Surrogate-model predictions

tetragonal dicobalt boride (101) covered by orthorhombic ZrPtGe(001)
functional: ML-estimated r2SCAN+rVV10
work of separation W_sep: 3.86 J m-2

oP₁₀-CrB₄(101) covered by full-Heusler Co₂FeAl(110)
functional: ML-estimated r2SCAN+rVV10
work of separation W_sep: 4.03 J m-2

trigonal CaO₂H₂(0001) covered by tetragonal actinium oxychloride (001)
functional: ML-estimated r2SCAN+rVV10
work of separation W_sep: 0.17 J m-2

hexagonal Zr₅Si₃(10-11) covered by cubic MgAu(110)
functional: ML-estimated r2SCAN+rVV10
work of separation W_sep: 2.32 J m-2